Surrogate-model predictions

surrogate r2SCAN+rVV10 predicts that P-3m1 HfTe2(0001) on I4/mmm Pt2Si(112) has a work of separation of 0.7 J/m². surrogate r2SCAN+rVV10 gives a film of Fe2P-type Pd$_{2}$Si(11$\bar{2}$1) on cubic SrHg(111) a work of separation of 1.9 J/m². surrogate r2SCAN+rVV10 gives a film of cubic NiMnSb(111) on orthorhombic V$_{2}$MoO$_{8}$(010) (remark: this method failed a lab check: work of separation) a work of separation of 3.2 J/m². surrogate r2SCAN+rVV10 gives Pm-3m YPt3(100) on P63/mmc MgMoN2(10-12) (remark: this method failed a lab check: work of separation) a work of separation of 2.9 J/m². surrogate r2SCAN+rVV10 predicts that a film of orthorhombic ThS$_{2}$(100) on cubic CsPbBr$_{3}$(100) has a work of separation of 0.5 J/m². surrogate r2SCAN+rVV10 gives a film of TiSi$_{2}$(010) [Cmcm] on rhombohedral InF$_{3}$(10$\bar{1}$4) (remark: this method failed a lab check: work of separation) a work of separation of 2.1 J/m². surrogate r2SCAN+rVV10 predicts that a film of orthorhombic Ta$_{5}$B$_{6}$(010) on hexagonal AlN(11$\bar{2}$0) (remark: this method failed a lab check: work of separation) has a work of separation of 2.8 J/m². surrogate r2SCAN+rVV10 predicts that P63/mmc PtSb(10-10) on Pm-3m HfIr3(100) has a work of separation of 3 J/m². surrogate r2SCAN+rVV10 predicts that a film of rhombohedral PdCoO$_{2}$(0001) on tetragonal CuGaTe$_{2}$(110) (remark: this method failed a lab check: work of separation) has a work of separation of 2.6 J/m². surrogate r2SCAN+rVV10 gives a film of cubic SrTl(111) on TiSi$_{2}$(010) [Fddd] a work of separation of 1.6 J/m². surrogate r2SCAN+rVV10 gives a film of tetragonal TiSb$_{2}$(110) on orthorhombic AuSn$_{4}$(001) a work of separation of 1.6 J/m². surrogate r2SCAN+rVV10 gives a film of tetragonal ZrS(001) on orthorhombic HfSi(001) a work of separation of 1.5 J/m². surrogate r2SCAN+rVV10 gives a film of monoclinic Ta$_{2}$Te$_{3}$(20$\bar{1}$) on cubic Nb$_{3}$Ge(100) a work of separation of 1.7 J/m². surrogate r2SCAN+rVV10 gives a film of rhombohedral ZnTiO$_{3}$(0001) on SiO$_{2}$(101) [I$\bar{4}$2d] a work of separation of 1.7 J/m². surrogate r2SCAN+rVV10 predicts that Pm-3n Nb3Pt(111) on R-3m KYS2(0001) (remark: this method failed a lab check: work of separation) has a work of separation of 0.4 J/m². surrogate r2SCAN+rVV10 gives a film of P-Ti$_{3}$AlC(100) on cubic ScAl$_{3}$(111) a work of separation of 2.8 J/m². surrogate r2SCAN+rVV10 predicts that a film of CrSi2-type TaGe$_{2}$(0001) on orthorhombic GeS(100) (remark: this method failed a lab check: work of separation) has a work of separation of 1.3 J/m². surrogate r2SCAN+rVV10 gives a film of face-centered cubic Pt(100) on tetragonal Cr$_{5}$B$_{3}$(001) a work of separation of 6.5 J/m². surrogate r2SCAN+rVV10 predicts that a film of hexagonal Sr(10$\bar{1}$0) on FeSi-type PdGa(100) has a work of separation of 1.9 J/m². surrogate r2SCAN+rVV10 gives Be(0001) on Zr-terminated SrZrO$_{3}$(101) (remark: this method failed a lab check: a work of adhesion's change between two substrates) a work of separation of 1.3 J/m². surrogate r2SCAN+rVV10 predicts that a film of B2 NdCd(100) on cubic TiW(110) [bcc (110)] has a work of separation of 2.8 J/m². surrogate r2SCAN+rVV10 gives a film of orthorhombic PdGe(111) on hexagonal SrPd$_{5}$(11$\bar{2}$1) a work of separation of 3.1 J/m². surrogate r2SCAN+rVV10 gives a film of tetragonal Zr$_{3}$Te(110) on cubic ScPt$_{3}$(110) a work of separation of 5.8 J/m². surrogate r2SCAN+rVV10 predicts that a film of half-Heusler NbFeSb(110) on tetragonal LaCuOSe(100) has a work of separation of 1.6 J/m².